- cubic HfO₂(111) on top of Bi₂Ti₄O₁₁(201): ML-r2SCAN+rVV10 (remark: this method failed a lab check) work of separation 1.33 J/m²
- In₁₂La₃Sc (space group C2/m, no. 12): ML-r²SCAN shear modulus 28.0 GPa